Estimated by a model fitted to DFT

At the ML-predicted r2SCAN+rVV10 level, orthorhombic AlO2H(100) with a monoclinic scandium tantalate (010) overlayer shows a work of separation of 0.6 J/m².

According to ML-predicted r2SCAN+rVV10, hexagonal gallium nitride (10-10) with a rhombohedral copper indium oxide (01-12) overlayer has a work of separation of 1.4 J/m².

At the ML-predicted r2SCAN+rVV10 level, orthorhombic Ti9Se2(010) with a hexagonal LaZn5(10-10) overlayer shows a work of separation of 2 J/m².

According to ML-predicted r2SCAN+rVV10, cubic lithium chloride (100) with a cubic niobium-tin(110) overlayer (remark: this method failed a lab check: work of separation) has a work of separation of 0.6 J/m².

At the ML-predicted r2SCAN+rVV10 level, Pnma ThSe2(100) on Pnma MgB4(101) shows a work of separation of 1.6 J/m².

According to ML-predicted r2SCAN+rVV10, cubic NbRh3(110) with a cubic LaRu2(111) overlayer has a work of separation of 3.5 J/m².

At the ML-predicted r2SCAN+rVV10 level, orthorhombic FeAl3Si2(001) with a hexagonal thulium(0001) overlayer shows a work of separation of 3.3 J/m².

At the ML-predicted r2SCAN+rVV10 level, P-6m2 ZrTe(10-10) on P21/m Bi2In4S9(001) (remark: this method failed a lab check: work of separation) shows a work of separation of 0.5 J/m².

According to ML-predicted r2SCAN+rVV10, P63/mmc Mg(0001) on Fm-3m Li2Se(111) (remark: this method failed a lab check: work of separation) has a work of separation of 0.3 J/m².

According to ML-predicted r2SCAN+rVV10, P6222 NbGe2(10-10) on Ibam Ba2ZnAs2(110) (remark: this method failed a lab check: work of separation) has a work of separation of 1.3 J/m².

According to ML-predicted r2SCAN+rVV10, cubic cesium lead bromide (100) with a rhombohedral Ba2BiSbO6(01-12) overlayer has a work of separation of 1 J/m².

At the ML-predicted r2SCAN+rVV10 level, rhombohedral bismuth ferrite (11-20) with a tantalum nitride (11-20) [P-6m2] overlayer (remark: this method failed a lab check: work of separation) shows a work of separation of 3.1 J/m².